# ML estimates for known or invented materials

[ML-r2SCAN+rVV10 with HSE06 band edges] monoclinic Al2Zn3P2Se10 (Cc), P vacancy defect (Vac_P) (remark: further charges may be stable): transition level above valence band (0/-1) = 1.4 eV
[ML-DD-RSH-CAM] cubic Ba2GaNbO6 (Fm-3m), C replacing O (C_O) (remark: further charges may be stable): transition level above valence band (0/-1) = 3.5 eV